# Learned estimates of DFT results for materials that may not exist

According to ML-r2SCAN+rVV10 shifted to the HSE06 gap, Ta(HF2)F4 (C2) has an estimated onset above band gap of 0.13 eV.
At the ML-r2SCAN with spin–orbit coupling level, C32H28F6N8O4Ni (P-1) shows a valence spin splitting of 0.0 meV.
At the ML-r2SCAN with spin–orbit coupling level, F8 H2 Pd1 Zn1 (C2/m) shows a valence spin splitting coefficient α of 0.000 eV Å.
At the ML-r2SCAN+U level, F13 Mn2 Sr1 Y1 (P2_1/c) shows a magnetic moment of 0.00 μB per atom.
At the ML-r2SCAN meta-GGA level, Au7 Ba14 Fe24 Ir1 Si28 (P-6m2) shows a cohesive energy with spin-orbit coupling of 4.3 eV/atom.
At the ML-r2SCAN meta-GGA level, Be4 Bi1 Ni1 (C2/c) shows an interband ε2 (3 eV) of 19.
At the ML-r2SCAN meta-GGA level, Y4IrCu3 (P4/mmm) shows a reflectance (650 nm) of 50 %.
At the ML-r2SCAN with spin–orbit coupling level, Bi4 P6 Se18 (P-1) shows a valence spin splitting of 0.0 meV.
At the ML-r2SCAN+rVV10 level, Ba1 Mg1 N1 (R3m) shows a mean interband ε2 from 800 to 2500 nm of 3.
According to ML-r2SCAN meta-GGA, Mg2 Zr3 (I4/m) has a lowest plasmon of 15 eV.
According to ML-DD-RSH-CAM, Ca on Se's site in MgCa3Se4 (I-42m) (remark: further charges may be stable) has a transition level below conduction band (0/-1) of 0.5 eV.
According to ML-r2SCAN shifted to the HSE06 gap with spin–orbit coupling, Ca1 Te5 Zn4 (P3m1) has a birefringence at 589 nm of 0.07.
According to ML-r2SCAN+rVV10, KAg2BiF6 (R3) has a hole density of states mass of 14 m_e.
According to ML-r2SCAN meta-GGA, Ag2 C1 La8 P3 S6 (P-3) has a states at Fermi level of 0.22 per eV per atom.
According to ML-r2SCAN with spin–orbit coupling, In4 Rb2 S7 (P3) has a valence spin splitting coefficient α of 0.087 eV Å.
At the ML-r2SCAN with spin–orbit coupling level, C32H26Te2 (P-1) shows a r2SCAN gap with the coupling of 2.1 eV.